Estimates, from a fitted model

# ML-estimated thermal conductivity [W/(m K)]; ML-estimated formation enthalpy [eV per atom]; ML-estimated bulk modulus [GPa]; ML-estimated Debye characteristic temperature [K]; ML-estimated volume per atom [Å³]
TaCrSb, 8, -0.12, 140, 304, 18.0
Ho₂Pd₁₂As₇, 7.1, -0.68, 140, 225, 16.3
BaP₂Sn, 2.7, -0.70, 45, 254, 29
Zn2Ge, 21, -0.04, 71, 321, 18.0
F4̄3m CoSbNi, 24, -0.16, 140, 321, 14.6
C2/c KCa(WO₄)₂, 2.5, -2.56, 79, 303, 13.5
AsC₃Se₂NOF₆, 1.0, -1.09, 10, 171, 16.2
Ca0.78Sr0.22F2, 4.2, -4.24, 79, 465, 14.0